According to ML-r²SCAN, Sr₂Pd₃ (Cmce) has a bulk modulus of 65 GPa.
At the ML-r2SCAN+rVV10 level, amorphous Sr–Zr–O–N (26.6 at.% Sr, 20.1 at.% Zr, 26.7 at.% O and 26.7 at.% N) (remark: a learned potential made the glass) shows an energy of formation from the elements of -2.3 eV per atom.
At the ML-HSE06 on a learned potential's paths level, Vac_Be migration in Be₃SiO (Pnma) (ion charge: 2, path: the easiest) shows an activation barrier for hopping of 0.7 eV.
According to ML-r2SCAN+rVV10 with HSE06 band edges, a monoclinic GdTaO₄(010)/rhombohedral Ba₂NF(0001) junction (remark: 4f levels left out) has a valence band step from Ba₂NF to GdTaO₄ of -4.3 eV.
According to ML-r2SCAN, quasi-harmonic to first order, Bi₃Se₄ (C2/m) has an average linear CTE at room temperature (r2SCAN) of 20 ppm/°C.
According to ML-r2SCAN+rVV10, cubic GaAs(110) on top of monoclinic NbAs₂(001), fit 3 (remark: this method failed a lab check) has a separation work of 1.9 J/m2.
At the ML-r2SCAN+rVV10 level, the (001) surface of Cs2ThO3 (Cmcm) shows an E_surf of 0.4 J/m2.
At the ML-r²SCAN level, Al₂₃Ge₆RuO₄₈ (Pm) shows an estimated band gap of 1.2 eV.
According to ML-r²SCAN, Cs₂SrZnP₂ (Pna2₁) has a bulk modulus of 22 GPa.
At the ML-r2SCAN+rVV10 level, amorphous As30Ga63Te7 (remark: a learned potential made the glass) shows a density ρ of 5.4 g/cc.
At the ML-r²SCAN level, Ti₆RuAg (Cm) shows a ΔE_f of -0.2 eV per atom.
According to ML-r²SCAN, the (0001) surface of Mo2Te3 (R-3) has a work function φ of 4.7 eV.